# Properties predicted by machine learning (not first-principles results)

PdSi₃ (P2₁/m); ML-r2SCAN meta-GGA; bulk over shear modulus 2.5
ErRuSi₂ (Cmcm); ML-r2SCAN meta-GGA; bulk over shear modulus 2.5
Ba₂MgPdGe₂ (Cmcm); ML-r²SCAN+rVV10; bulk over shear modulus 2.0
Sc₂In₄TeC₂ (P4̄m2); ML-r2SCAN meta-GGA; bulk over shear modulus 2.0
Nd₃CuO₆ (Cmc2₁); ML-r2SCAN meta-GGA; bulk over shear modulus 2.5
YbEu₃Al₄PtRh₃ (Cmmm); ML-r2SCAN meta-GGA; bulk over shear modulus 2.2
Sc₃RuPt₂ (P6̄); ML-r2SCAN meta-GGA; bulk over shear modulus 2.7
AlGa₃(BO₃)₄ (R32); ML-r2SCAN meta-GGA; bulk over shear modulus 2.1
C₄H₄BrN₂KO₃ (C2/c); ML-r²SCAN+rVV10; bulk over shear modulus 2.3
Sb19O30 (P1); ML-r²SCAN+U; bulk over shear modulus 1.3
Pd₂PtSb (P4/mmm); ML-r2SCAN meta-GGA; bulk over shear modulus 6.6
LaNbS4 (I41/acd); ML-r²SCAN+rVV10; bulk over shear modulus 2.9
LaYZn₂Ge₂ (P6₃/mmc); ML-r2SCAN meta-GGA; bulk over shear modulus 1.4
SrGaPd2 (P4/mmm); ML-r2SCAN meta-GGA; bulk over shear modulus 2.6
Cu₃In (I4/mmm); ML-r2SCAN meta-GGA; bulk over shear modulus 4.1
LiYSiTcO₅ (P1̄); ML-r2SCAN meta-GGA; bulk over shear modulus 2.0